According to ML-evGW0, BeHg₂Se₃ (No. 36) has an estimated band gap of 1.3 eV. At the ML-HSE06+D3 level, sodium yttrium oxide (No. 166) shows an estimated band gap of 6.0 eV. According to ML-hybrid DFT (HSE06), Ga5As3Se3 (Cm) has an estimated band gap of 1.5 eV. According to ML-hybrid DFT (HSE06), Ga₂Sr₂BaTe₆ (No. 5) has an estimated band gap of 1.9 eV. At the ML-hybrid DFT (HSE06) level, K2ZrW3O12 (R-3m) shows an estimated band gap of 4.0 eV. At the ML-hybrid DFT (HSE06) level, ordered Tl₂HgBr₀.₅Cl₃.₅ (No. 55) shows an estimated band gap of 3.1 eV. According to ML-hybrid DFT (HSE06), C12H44N4O16P4 (P-1) has an estimated band gap of 7.7 eV. At the ML-hybrid DFT (HSE06) level, CeSeS (No. 31) shows an estimated band gap of 0.4 eV.